Estimates for ideal, clean interfaces

Calculations on fcc Cu(111) on rhombohedral Bi2GeTe4(0001) with surrogate r2SCAN+rVV10 (remark: this method failed a lab check: work of separation) yield a work of separation of 1.1 J/m².
With surrogate r2SCAN+rVV10, we obtain for P63/mmc Zr(10-11) on P4/nmm CaHCl(001) (remark: this method failed a lab check: work of separation) a work of separation of 0.6 J/m².
Calculations on trigonal Sb2Te(0001) on cubic YMg(100) with surrogate r2SCAN+rVV10 yield a work of separation of 2.9 J/m².
With surrogate r2SCAN+rVV10, we obtain for marcasite-type NiSb2(101) on hexagonal BeO(11-20) (remark: this method failed a lab check: work of separation) a work of separation of 0.4 J/m².
Calculations on hexagonal TaB2(0001) on cubic LaPt2(111) with surrogate r2SCAN+rVV10 yield a work of separation of 3.7 J/m².
Calculations on Fm-3m Cs2ZrCl6(110) on Fddd Sc2S3(001) with surrogate r2SCAN+rVV10 yield a work of separation of 0.4 J/m².
Calculations on fluorite-type NiSi2(110) on monoclinic Pd7Se2(001) with surrogate r2SCAN+rVV10 yield a work of separation of 2.6 J/m².
With surrogate r2SCAN+rVV10, we obtain for hexagonal BaAgSb(0001) on trigonal BaMg2Sb2(0001) a work of separation of 1 J/m².
With surrogate r2SCAN+rVV10, we obtain for pyrochlore La2Zr2O7(110) on pyrochlore Ca2Nb2O7(110) a work of separation of 2.6 J/m².
With surrogate r2SCAN+rVV10, we obtain for trigonal CaI2(0001) on rhombohedral CdCl2(0001) a work of separation of 0.2 J/m².
Calculations on chalcopyrite CaGeN2(110) on tetragonal SrMoO4(112) with surrogate r2SCAN+rVV10 yield a work of separation of 1 J/m².
Calculations on hexagonal MoC(10-10) on monoclinic LuTaO4(010) with surrogate r2SCAN+rVV10 (remark: this method failed a lab check: work of separation) yield a work of separation of 0.5 J/m².